Estimated by a model fitted to DFT

{"formula": "hexagonal Pd2Si(0001) deposited on hexagonal Ru(10-10)", "xc": "surrogate r2SCAN+rVV10", "work per unit area to separate the interface into two free surfaces [J/m^2]": 4.11}
{"formula": "body-centered tetragonal In(110) deposited on hexagonal Ho(10-11)", "xc": "surrogate r2SCAN+rVV10", "work per unit area to separate the interface into two free surfaces [J/m^2]": 2.33}
{"formula": "tetragonal V3B2(100) deposited on NiAs-type RhTe(10-10)", "xc": "surrogate r2SCAN+rVV10", "work per unit area to separate the interface into two free surfaces [J/m^2]": 3.25}
{"formula": "β-Mn-type Mo3Al2C(100) deposited on bcc Mo(100)", "xc": "surrogate r2SCAN+rVV10", "work per unit area to separate the interface into two free surfaces [J/m^2]": 5.93}
{"formula": "cubic ScB12(110) deposited on fcc Ag(110)", "xc": "surrogate r2SCAN+rVV10", "work per unit area to separate the interface into two free surfaces [J/m^2]": 2.46}
{"formula": "bcc V(100) deposited on cubic Mo3Si(100)", "xc": "surrogate r2SCAN+rVV10", "work per unit area to separate the interface into two free surfaces [J/m^2]": 5.17}
{"formula": "Na(110) on a PtCoO2(01−12) substrate", "xc": "surrogate r2SCAN+rVV10", "remark": "this method has passed no lab check, and failed one on pairs that react", "reversible work per unit area to separate the interface into two free surfaces [J/m^2]": 1.54}
{"formula": "Pbam Bi2Al4O9(100) on Pm-3m KZnF3(110)", "xc": "surrogate r2SCAN+rVV10", "work per unit area to separate the interface into two free surfaces [J/m^2]": 0.66}
{"formula": "Cu3Au(111) on a Ti-terminated PbTiO3(100) substrate", "xc": "surrogate r2SCAN+rVV10", "remark": "this method failed a lab check: a work of adhesion's change between two substrates", "reversible work per unit area to separate the interface into two free surfaces [J/m^2]": 0.98}
{"formula": "Td-WTe2(001) deposited on hexagonal LaSeF(0001)", "xc": "surrogate r2SCAN+rVV10", "remark": "this method failed a lab check: work of separation", "work per unit area to separate the interface into two free surfaces [J/m^2]": 0.3}
{"formula": "cubic ScPd3(100) deposited on hexagonal LaZn5(0001)", "xc": "surrogate r2SCAN+rVV10", "work per unit area to separate the interface into two free surfaces [J/m^2]": 3.49}
{"formula": "C2/c ZrMo2O8(20-1) on I-42d CuPN2(110)", "xc": "surrogate r2SCAN+rVV10", "work per unit area to separate the interface into two free surfaces [J/m^2]": 1.09}
{"formula": "C15 ScNi2(111) deposited on TiSi2(010) (Cmcm)", "xc": "surrogate r2SCAN+rVV10", "work per unit area to separate the interface into two free surfaces [J/m^2]": 4.22}
{"formula": "hexagonal Tb(0001) deposited on hexagonal ZnO(0001)A", "xc": "surrogate r2SCAN+rVV10", "remark": "this method failed a lab check: work of separation", "work per unit area to separate the interface into two free surfaces [J/m^2]": 4.38}
{"formula": "Fm-3m Li3Sb(100) on Pnma Sr3SiO(010)", "xc": "surrogate r2SCAN+rVV10", "work per unit area to separate the interface into two free surfaces [J/m^2]": 1.31}
{"formula": "α-Pa(110) deposited on tetragonal WSi2(001)", "xc": "surrogate r2SCAN+rVV10", "work per unit area to separate the interface into two free surfaces [J/m^2]": 3.77}
{"formula": "monoclinic BaBiO3(111) deposited on rhombohedral CsGeI3(11-20)", "xc": "surrogate r2SCAN+rVV10", "work per unit area to separate the interface into two free surfaces [J/m^2]": 0.75}
{"formula": "P6/mmm YSi2(10-11) on Pnma LaRhO3(001)", "xc": "surrogate r2SCAN+rVV10", "remark": "this method failed a lab check: work of separation", "work per unit area to separate the interface into two free surfaces [J/m^2]": 2.79}
{"formula": "cubic LaPb3(110) deposited on cubic LaNi2(110)", "xc": "surrogate r2SCAN+rVV10", "work per unit area to separate the interface into two free surfaces [J/m^2]": 2.22}
{"formula": "hexagonal SrPd5(10-10) deposited on cubic SnTe(100)", "xc": "surrogate r2SCAN+rVV10", "remark": "this method failed a lab check: work of separation", "work per unit area to separate the interface into two free surfaces [J/m^2]": 2.38}
{"formula": "Fm-3m Cu(111) on R-3c TeO3(10-11)", "xc": "surrogate r2SCAN+rVV10", "remark": "this method failed a lab check: work of separation", "work per unit area to separate the interface into two free surfaces [J/m^2]": 2.99}
{"formula": "R-3m RbLuSe2(0001) on Fm-3m Li2Se(111)", "xc": "surrogate r2SCAN+rVV10", "work per unit area to separate the interface into two free surfaces [J/m^2]": 0.32}
{"formula": "tetragonal ZrH2(101) deposited on C49 ZrSi2(021)", "xc": "surrogate r2SCAN+rVV10", "work per unit area to separate the interface into two free surfaces [J/m^2]": 2.64}
{"formula": "oP10-CrB4(101) deposited on cubic TiRu(100)", "xc": "surrogate r2SCAN+rVV10", "work per unit area to separate the interface into two free surfaces [J/m^2]": 4.15}
{"formula": "tetragonal Mo2B(001) deposited on tetragonal CoGa3(001)", "xc": "surrogate r2SCAN+rVV10", "work per unit area to separate the interface into two free surfaces [J/m^2]": 4}
{"formula": "I4/mcm W5Si3(100) on I41md TaAs(001)", "xc": "surrogate r2SCAN+rVV10", "work per unit area to separate the interface into two free surfaces [J/m^2]": 4.66}
{"formula": "hexagonal La(0001) deposited on bcc Cr(110)", "xc": "surrogate r2SCAN+rVV10", "work per unit area to separate the interface into two free surfaces [J/m^2]": 2.76}
{"formula": "cubic RuSi(110) deposited on tetragonal CuGaSe2(110)", "xc": "surrogate r2SCAN+rVV10", "work per unit area to separate the interface into two free surfaces [J/m^2]": 1.34}
{"formula": "Cmcm Pd3S(001) on P63/mmc Ti(10-11)", "xc": "surrogate r2SCAN+rVV10", "work per unit area to separate the interface into two free surfaces [J/m^2]": 4.36}
{"formula": "hexagonal Re(0001) deposited on cubic HfW2(111)", "xc": "surrogate r2SCAN+rVV10", "work per unit area to separate the interface into two free surfaces [J/m^2]": 5.73}
{"formula": "hexagonal LaCu2(10-10) deposited on perovskite KMgH3(110)", "xc": "surrogate r2SCAN+rVV10", "remark": "this method failed a lab check: work of separation", "work per unit area to separate the interface into two free surfaces [J/m^2]": 1.1}
{"formula": "CsCl-type TbZn(110) deposited on tetragonal CuAl2(211)", "xc": "surrogate r2SCAN+rVV10", "work per unit area to separate the interface into two free surfaces [J/m^2]": 2.35}